Predictions of a model fitted to DFT for real and hypothetical materials

* Nb(110)/single-layer TiS3 contact: ML-r2SCAN+rVV10 work of separation without relaxation 6.30 J/m²
* monolayer Bi2Te3 on Ca2N: ML-r2SCAN+rVV10 work of separation without relaxation 2.00 J/m²
* monolayer HfSe2 on TiS2: ML-r2SCAN+rVV10 work of separation without relaxation 0.24 J/m²
* monolayer MoSi2N4 on NbS2: ML-r2SCAN+rVV10 work of separation without relaxation 0.32 J/m²
* Ir(110)/single-layer InSe contact: ML-r2SCAN+rVV10 work of separation without relaxation 2.06 J/m²
* Os(0001)/single-layer HfS2 contact: ML-r2SCAN+rVV10 work of separation without relaxation 1.40 J/m²
* Ni(110)/single-layer arsenene contact: ML-r2SCAN+rVV10 work of separation without relaxation 2.94 J/m²
* Rh(110)/single-layer GeS contact: ML-r2SCAN+rVV10 work of separation without relaxation 4.39 J/m²
* Ir(111)/single-layer arsenene contact: ML-r2SCAN+rVV10 work of separation without relaxation 1.99 J/m²
* Ru(10-10)/single-layer PtTe2 contact: ML-r2SCAN+rVV10 work of separation without relaxation 2.34 J/m²
* AuAl2(111)/single-layer ZrNCl contact: ML-r2SCAN+rVV10 work of separation without relaxation 0.36 J/m²
* NiAl(110)/single-layer GeS contact: ML-r2SCAN+rVV10 work of separation without relaxation 1.31 J/m²
* monolayer GaS on ZrC(100): ML-r2SCAN+rVV10 work of separation without relaxation 0.50 J/m²
* Pb(111)/single-layer PbI2 contact: ML-r2SCAN+rVV10 work of separation without relaxation 0.25 J/m²
* As(0001)/single-layer BiOBr contact: ML-r2SCAN+rVV10 work of separation without relaxation 0.24 J/m²
* ZrSiTe/single-layer BiOCl contact: ML-r2SCAN+rVV10 work of separation without relaxation 0.20 J/m²
* Cu(110)/single-layer BiOBr contact: ML-r2SCAN+rVV10 work of separation without relaxation 0.55 J/m²
* monolayer GaS on NiSi2(110): ML-r2SCAN+rVV10 work of separation without relaxation 0.31 J/m²
* HfTe2/single-layer PtTe2 contact: ML-r2SCAN+rVV10 work of separation without relaxation 0.25 J/m²
* monolayer SnO on CuZn(110): ML-r2SCAN+rVV10 work of separation without relaxation 0.91 J/m²
* IrTe2/single-layer SnO contact: ML-r2SCAN+rVV10 work of separation without relaxation 0.32 J/m²
* Bi(0001)/single-layer GaTe contact: ML-r2SCAN+rVV10 work of separation without relaxation 0.23 J/m²
* Al(100)/single-layer SnS2 contact: ML-r2SCAN+rVV10 work of separation without relaxation 7.55 J/m²
* Pt3Sn(111)/single-layer GeS contact: ML-r2SCAN+rVV10 work of separation without relaxation 1.75 J/m²